ML estimates for possibly hypothetical materials.

When the BaAl2O4(0001)/Ag2GeS3(010) heterointerface is calculated with ML-r²SCAN+rVV10 with HSE06 band edges, the Ev(BaAl2O4) - Ev(Ag2GeS3) is -2.13 eV.

When the SrHfO3(001)/CuInS2(110) heterointerface is calculated with ML-r²SCAN+rVV10 with HSE06 band edges, the Ev(SrHfO3) - Ev(CuInS2) is -2.40 eV.

We ran ML-r²SCAN+rVV10 with HSE06 band edges on the SrTa2O6(001)/CaMg2N2(0001) heterointerface, lattice match 2 and found that its Ev(SrTa2O6) - Ev(CaMg2N2) is -3.27 eV.

When the tetragonal BaTiO3(110)/ScVO4(110) heterointerface is calculated with ML-r²SCAN+rVV10 with HSE06 band edges, the Ev(BaTiO3) - Ev(ScVO4) is 0.73 eV.